ML-DFT-r2SCAN predicts that a single Sb ↔ Sn site swap in O7Sb3Sn in Cmmm (charge: 0) has a swap energy ΔE_swap for two nearby atoms of 0.10 eV.
ML-DFT-r2SCAN gives AgNaO12Sr2Ta2Ti2 in P42/n an incompressibility of 182 GPa.
ML-r²SCAN+rVV10 gives Cl2H4N2Si6Zn in Pnma a hole effective mass of 1.08 mₑ.
ML-r²SCAN+rVV10 predicts that NiPd2P4S2 in P21/c has an E_form of -0.43 eV per atom.
ML-r²SCAN+rVV10 gives AgGeO3 in Pmma a hole effective mass of 2.84 mₑ.
ML-r²SCAN+rVV10 with HSE06 band edges gives cubic Rb3AuO (110) grown on hexagonal CuScO2 (11-20) a valence-band offset (film minus the substrate) of 0.20 eV.
ML-DFT-r2SCAN predicts that F6HgRbRh in P312 has a hole effective mass of 29.3 mₑ.
ML-DFT-r2SCAN gives a Pd2SnV(111) slab in Fm-3m a vacuum work function of 4.63 eV.
ML-DFT-r2SCAN predicts that Al3Cu3Ge10Mn in P21/m has an incompressibility of 80 GPa.
ML-DFT-r2SCAN gives Y2Co3Ge5 in Ibam an estimated band gap of 0.00 eV.
ML-r²SCAN with HSE06 band edges predicts that O-terminated diamond (001) with a ZrOs overlayer (remark: this method failed a lab check) has an n-type Schottky barrier height of 3.90 eV.
ML-DFT-r2SCAN predicts that an O4SbTl(20-1) slab in C2/c has an ionization potential (IP) of 7.50 eV.
ML-r²SCAN+rVV10 with HSE06 band edges gives N on Te's site in MgCd2Se2Te in Cmc21 (in the growth that favours it most) (remark: further charges may be stable) a defect formation enthalpy with the Fermi energy at midgap of 2.34 eV.
ML-r²SCAN+rVV10 with HSE06 band edges gives the point defect H_i in Bi4In2S9 in P21 (at the defect's most favorable μ limit) (remark: further charges may be stable) a defect formation enthalpy with the Fermi energy at midgap of 0.57 eV.
ML-RPBE predicts that the (10-10) surface of Y2HgB3 in P-3m1 has a H adsorption energy (RPBE) of -0.81 eV.
ML-RPBE predicts that a Pd19Y5(312) slab in Pmmm has a H adsorption energy (RPBE) of -0.61 eV.